Learned estimates of DFT results (not calculations)

| Crystal | Space group | Case | Method | Remark | Result |
|---|---|---|---|---|---|
| AlZnSc | P-6m2 | - | ML-r2SCAN | - | predicted Eg 0.0 eV |
| B13H11IO3S | P-1 | - | ML-r2SCAN+rVV10 | - | effective mass of electrons 6 m_0 |
| germanium-silicon-tellurium-selenium glass (38 at.% Ge, 5 at.% Si, 50 at.% Te and 7 at.% Se) | - | - | ML-r2SCAN with HSE06's shift | a learned potential made the glass; this method failed a lab check | predicted Eg (Tauc) 0.5 eV |
| Mg2HgCdS4 | I-42m | In on Cd's site, in the growth that favours it most | ML-r2SCAN with HSE06 band edges | further charges may be stable | E_form (EF at midgap) -0.3 eV |
| ZnGeAsP | Cc | C on P's site | ML-HSE06 | further charges may be stable | transition level ε(0/-1) measured from the VBM 0.0 eV |
| Ti4GeC2 | Cmcm | - | ML-r2SCAN | - | predicted Eg 0.0 eV |
| AuPd6Ir | P4/mmm | - | ML-r2SCAN | - | heat of formation 0.0 eV per atom |
| AuIn2(111)/Sb2Te3 monolayer | - | - | ML-r2SCAN+rVV10 with HSE06 band edges | this method failed a lab check | barrier height ΦBn -0.2 eV |
| Sc4ZnGa8SnIr | Pmm2 | - | ML-r2SCAN+rVV10 | - | bulk elastic modulus 98 GPa |
| lead zirconate titanate 50/50 | I4mm | F_O | an ML model of the study of a defect (r2SCAN, against HSE06's band edges) | further charges may be stable | ΔEf of the defect at midgap under optimal growth conditions for its formation -0.2 eV |
| Te3WO8 | P42/mbc | - | ML-r2SCAN+rVV10, quasi-harmonic to first order | - | r2SCAN-calculated average linear thermal expansivity at room temperature 12 ppm/K |
| amorphous Sr73Si24Ta3 oxide | - | - | ML-HSE06 | a learned potential made the glass | predicted electronic gap counting tail states 4.5 eV |
| germanium-silicon-tellurium glass (31 at.% Ge, 12 at.% Si and 57 at.% Te) | - | - | ML-r2SCAN+D3 | a learned potential made the glass | form. energy 0.1 eV per atom |
| Pna21 MgSiN2(120) on P63/mmc InSe(0001), fit 2 | - | - | ML-r2SCAN+rVV10 with HSE06 band edges | - | Ev(MgSiN2) - Ev(InSe) -0.6 eV |
| elemental silver | Fm-3m | dilute Ni dopant | ML-r2SCAN | - | enthalpy of dissolution of the solute from its elemental form 0.9 eV |
| (100) PdCrSi2 surface | P21 | - | ML-r2SCAN | - | E_vac − EF 4.6 eV |
| olivine-type lithium tetrabromozincate | - | - | ML-r2SCAN+rVV10 | - | effective mass of electrons 0.4 m_0 |
| ZnO(11-20) with a WC(10-10) overlayer | - | - | ML-r2SCAN+rVV10 | this method failed a lab check | ideal work of separation (W_sep) 1.5 J/m2 |
| (11-24) Pt5Hf surface | P6/mmm | - | ML-r2SCAN | - | E_surf 1.8 J/m2 |
| AlGaSrS4 | P4/nbm | - | ML-r2SCAN | - | heat of formation -1.5 eV per atom |
| Tl in Ir at 850 K | - | - | ML-r2SCAN | - | ΔG_seg at grain boundaries -1.1 eV |
| Ti3SiC2 contact to Si(110) | - | - | ML-r2SCAN | - | interfacial energy 0.5 J/m2 |
| Rh8Zn14VLa7O46 | P4/mmm | - | ML-r2SCAN+U | - | predicted Eg 0.0 eV |
| Ti19Si14.3O66.7 glass | - | - | an ML model of a learned potential | - | mass density 3.1 g/cm^3 |
| Pt6MoNiCo9 | Pm | - | ML-r2SCAN | - | shear modulus G 95 GPa |
| La2CN3I | Cmmm | - | ML-r2SCAN | - | valence-band hole effective mass 1.4 m_0 |
| Be2Si2As3Sb | P-1 | V_Be | ML-HSE06 | further charges may be stable | transition level ε(0/-1) measured from the VBM 0.2 eV |
| a-SiO2/a-HfO2 heterostructure with a ternary oxide interlayer of 75 cation% In and 25 cation% Ba | - | - | ML-r2SCAN | a learned potential made the glass; this method failed a lab check; the HfO2 is largely crystalline | change in threshold voltage -0.60 V |
| (111) AgPd2H2 surface | I4/mmm | - | ML-r2SCAN | - | E_vac − EF 4.9 eV |
| Hg3Te2W3SeS6 | Cm | - | ML-GW (G0W0 from r2SCAN) | - | predicted Eg 1.2 eV |
| MgW on amorphous SiO2 | - | - | ML-r2SCAN | a learned potential made the glass; this method failed a lab check | effective workfunction Φ_eff 3.3 eV |
| NaBa4Al2B8O18I3 | P42nm | - | ML-r2SCAN0 | - | high-frequency dielectric constant ε∞ 2.8 |